Within ML-hybrid DFT (HSE06), Y2CTe (No. 160) is found to have a predicted Eg of 0.12 eV. Within ML-r2SCAN+rVV10, Mg3Ba(OH)6Cl2 (No. 129) is found to have a CBM effective mass of 0.47 m_e. A N atom occupying a S lattice site (NS) in ordered MgSe0.5S0.5 (No. 156) (growth conditions giving the lowest defect formation energy) was studied in ML-r2SCAN with HSE06 band edges (remark: further charges may be stable), where its formation energy with the Fermi level at midgap equals 1.38 eV. Within ML-r2SCAN+rVV10, Sr7Ta2Ti4Pb2N7 (C2/c) is found to have a ħω_p of 1.89 eV. Ta6SnBi (No. 210) was studied in ML-DFT (r2SCAN), where its predicted Eg equals 0.00 eV. Within ML-r2SCAN+rVV10, glassy Ta0.76Mg0.24O2.14 (remark: a learned potential made the glass) is found to have a volumetric mass density of 7.13 g cm⁻³. Within ML-DFT (r2SCAN), Sc3TiNbVSn6 (No. 47) is found to have a ħω_p of 2.58 eV. Within ML-r2SCAN+rVV10 with HSE06 band edges, La2O3 (0001) (A-type sesquioxide type) covered by Pt3Sn (111) is found to have an n-SBH of 2.92 eV. glassy Al0.36Si0.25Ta0.21La0.18O1.84 was studied in ML-hybrid DFT (HSE06) (remark: a learned potential made the glass), where its predicted E_gap (incl. tail states) equals 5.31 eV. Within ML-DFT (r2SCAN), amorphous Si93Y7 oxynitride with 40% N (remark: a learned potential made the glass) is found to have a per-atom formation energy of -2.12 eV/atom. CaCu6Zr (P-6m2) was studied in ML-DFT (r2SCAN), where its predicted Eg equals 0.00 eV. Within ML-DFT (r2SCAN), GaGe2BS5 (No. 33) is found to have a CBM effective mass of 0.76 m_e. double-layer WCu2Te4 was studied in ML-r2SCAN+rVV10 (remark: this method failed a lab check), where its ideal work of separation equals 0.338 J m⁻². Within ML-DFT (r2SCAN), HfTa2Te6 (P-31m) is found to have a predicted Eg of 0.00 eV. Within ML-DFT (r2SCAN), Li2AcAlO4 (I-42m) is found to have a high-frequency dielectric constant ε∞ of 3.48. A neutral Bi vacancy in BiCo2GaS6 (P21/m) (Bi-rich) was studied in ML-r2SCAN+rVV10, where its E_f equals 2.53 eV. Within ML-r2SCAN+rVV10 with HSE06 band edges, a MgTa2O6 (100)/OsSi (100) heterostructure, lattice match 2 is found to have a VBM of the film relative to the substrate of -3.67 eV. MgMoO4 (I-4) was studied in ML-DFT (r2SCAN), where its ε∞ (r2SCAN) equals 2.25. Within ML-hybrid DFT (HSE06), the (011) surface of K2PtSe2 (Immm) (from the bulk band edges) is found to have a VBM depth below vacuum of 3.77 eV. Li3PtN (Im-3m) was studied in ML-DFT (r2SCAN), where its compression modulus equals 81 GPa. Within ML-hybrid DFT (HSE06), ZnGeSe3 (I-42d) is found to have a predicted Eg of 2.11 eV. Within ML-DFT (r2SCAN), Li2HoVCu2S6 (No. 111) (temperature: 300) is found to have an isotope-pure κph at T = 300 K, averaged over directions (BTE, r2SCAN) of 2.45 W/m·K. Within ML-DFT (r2SCAN), Sr4Y3Ta2In7O24 (No. 2) is found to have a predicted Eg of 3.26 eV. Within ML-r2SCAN+rVV10, KBr (001) (rock salt type) covered by Re (0001) (remark: this method failed a lab check) is found to have a work of separation W_sep of 0.47 J m⁻². Within ML-DFT (r2SCAN), Hf3Zn8Ag4 (No. 118) is found to have a ħω_p of 3.50 eV. LaSn2Bi (P4/mmm) was studied in ML-r2SCAN+rVV10, where its ħω_p equals 6.75 eV. Within ML-DFT (r2SCAN), Ca4MgO5 (No. 25) is found to have an ε∞ (r2SCAN) of 3.48. Sc2Mo (No. 139) was studied in ML-DFT (r2SCAN), where its elastic shear modulus equals 35.9 GPa. melt-quenched amorphous Fe0.67Si0.07B0.21P0.05 was studied in ML-DFT (r2SCAN) (remark: a learned potential made the glass), where its energy of formation ΔEf equals -0.06 eV/atom. Within ML-r2SCAN with HSE06 band edges, N on S's site in Cu2Al2TeS3 (C2) (remark: further charges may be stable) is found to have a (0/-) charge transition level above the VBM of 0.45 eV. β-Al0.25In0.5Ga1.25O3/β-Al1.25In0.25Ga0.5O3 on β-Al0.5Ga1.5O3(−201) was studied in an ML model of a dielectric-dependent hybrid+SOC (remark: this method failed a lab check), where its CBM of the second layer relative to the first layer equals 0.85 eV. NiSi3P4 (100)/BaHfN2 (001), lattice match 2 was studied in ML-r2SCAN+rVV10 (remark: this method failed a lab check), where its work of separation W_sep equals 0.79 J m⁻².